Neither calculated nor measured, every value below is a machine-learned model's estimate of what the named method would find. Some random noise has been added.

At the ML-HSE level, the pair binding energy for neutral defects (positive if bound) for the complex formed by a ruthenium substitutional on aluminum and boron in an interstitial position in θ-Al₂O₃ (#12) is 2.6 eV.
ML-HSE puts the binding energy (positive if they attract) (between neutral defects) for interstitial Fe next to interstitial S in 2H-WS2 (P63/mmc) at 1.1 eV.
Q: What is the ML-HSE pairing energy (positive means attraction) for neutral pair from neutral constituents for a complex of B at the La position and Bi at the O position in hexagonal lanthana? A: 2.6 eV.
Density functional theory with ML-HSE puts the binding energy (positive if they attract) (between neutral defects) for an interstitial Ru atom complexed with a P atom occupying an O lattice site in anatase (TiO2) at 2.4 eV.
ML-HSE binding energy (positive if they attract) (between neutral defects) for a defect pair of a Te vacancy and Li substituting for Cd (VTe–LiCd) in zinc blende cadmium(II) telluride: 2.1 eV.
System: the Ta-Hf pair (TaIn–HfIn) in bixbyite In2O3 (Ia-3); functional: ML-HSE; binding energy of the complex (neutral pair from neutral constituents, energy released on pairing): -0.90 eV.
With exchange and correlation described by ML-HSE, the binding energy (positive if they attract) (between neutral defects) for the C_i–Ta_Ca complex in calcium fluoride (Fm-3m) is about 5.5 eV.
The Eb (positive means attraction) for neutral pair from neutral constituents that ML-HSE assigns to a complex of a phosphorus-on-oxygen substitution and a nickel-on-nitrogen substitution in sinoite (disilicon dinitride oxide) is 1.59 eV.
